A fitted model's guesses for known or invented materials:

[ML-r²SCAN] InZn3Zr4 (space group P4/mmm): product of electrical resistivity ρ and carrier mean free path λ = 19.9 ×10⁻¹⁶ Ω m²